- niobium nitride (100)/ML tin monoxide: ML-r²SCAN+rVV10 with HSE06 band edges (remark: this method failed a lab check) Schottky barrier to the conduction band 1.4 eV
- zirconium nitride (100)/ML gallium(II) sulfide: ML-r²SCAN+rVV10 with HSE06 band edges (remark: this method failed a lab check) Schottky barrier to the conduction band 0.4 eV
- monolayer ZrSe3 on Sn(101): ML-r²SCAN+rVV10 with HSE06 band edges (remark: this method failed a lab check) Schottky barrier to the conduction band 0.4 eV
- monolayer α-In2Se3 (tetrahedral In down) on W(110): ML-r²SCAN+rVV10 with HSE06 band edges (remark: this method failed a lab check) Schottky barrier to the conduction band 0.5 eV
- aluminum(100)/ML MoSi₂N₄: ML-r²SCAN+rVV10 with HSE06 band edges (remark: this method failed a lab check) Schottky barrier to the conduction band 0.6 eV
- palladium ditelluride/ML α-In₂Se₃ (octahedral indium down): ML-r²SCAN+rVV10 with HSE06 band edges (remark: this method failed a lab check) Schottky barrier to the conduction band -0.3 eV
- iridium oxide (110)/ML tin monosulfide: ML-r²SCAN+rVV10 with HSE06 band edges (remark: this method failed a lab check) Schottky barrier to the conduction band 1.1 eV
- monolayer GaS on graphite: ML-r²SCAN+rVV10 with HSE06 band edges (remark: this method failed a lab check) Schottky barrier to the conduction band 1.0 eV